Estimates, from a fitted model

# ML-estimated formation enthalpy [eV/atom]; ML-estimated atomic volume [Å³]; ML-estimated Debye characteristic temperature [kelvins]; ML-estimated point of fusion [K]; ML-estimated Young's modulus [GPa]
Ce3C4 is -0.39 16.50 323 1923 117
Sc2C2 [Immm, orthorhombic] is -0.71 12.59 715 2443 251
Li3O4 [P2_1/c, monoclinic] is -1.38 8.95 607 834 82
Sr2Te3O8 is -1.95 17.32 256 1232 53
Mn(TeO3)2 is -1.44 13.27 339 1152 102
Cd2C [Fm-3m, cubic] is 0.60 16.17 295 961 116
Mg2Ru is -0.10 17.25 342 1205 104
CaY0.8Sc1.2 is -0.03 32.1 256 1188 43.5
GaH3 is 0.17 13.24 257 233 19.5
SrAl2Te2O8 is -2.42 15.76 331 1427 72
CuHfF6 is -3.20 14.74 260 1082 47.9
As2Au is -0.02 20.1 225 893 98
CeCu10Ti2 is -0.12 13.83 307 1220 136
Y5Al3 is -0.46 26.2 299 1437 87
Ba5Ge8O21 is -2.45 15.89 354 1538 90
Na2Te2 is -0.80 32.0 170 820 21.9
Rb2PdF4 is -2.42 20.0 220 942 32.8
Ir0.67Se0.06S1.94 is -0.47 16.73 374 1434 189
Nb2NiS6 [Pbcn, orthorhombic] is -0.90 18.34 306 1349 80
Sc1.44Y0.56O3 is -3.95 12.33 623 2532 222
YRu2 is -0.26 17.71 263 2009 120
Yb2Ce3Si5O19 is -3.47 12.76 474 2007 174
AlNi2I3Cl4 is -0.95 28.0 153 706 22.4
Tm2Ti2Se7 is -1.57 22.7 227 1466 73
Ag2Hg6S7 [P4_2nm, tetragonal] is -0.24 23.4 149 901 36.8
ScI3 is -1.40 38.3 134 1009 23.5
Lu2Se3 is -2.02 27.0 216 2003 74
CrS15Tl8 is -0.31 26.3 150 729 25.9
CaFe5Sb3P2 is -0.41 16.43 348 1277 143
Na0.6K0.4B5.67 is -0.17 10.14 891 2015 224
Zr2N is -1.41 16.03 417 2592 220
OsCd2 is 0.22 19.17 233 1278 122